Surrogate-model predictions for possibly hypothetical materials.

| Compound | Method | Shortest distance across [Å] |
|---|---|---|
| PdSi(101) (Pnma) covered by ThGe(100) (Fm-3m) | ML-r2SCAN+rVV10 | 2.45 |
| P4/mbm YB4(100) on Fddd BaAu2P4(111), fit 2 | ML-r2SCAN+rVV10 | 1.96 |
| MoTe2(0001) (P63/mmc) covered by Pd2B(101) (Pnnm) | ML-r2SCAN+rVV10 | 2.65 |
| SrO2(001) (I4/mmm) covered by LiF(100) (Fm-3m) | ML-r2SCAN+rVV10 | 2.27 |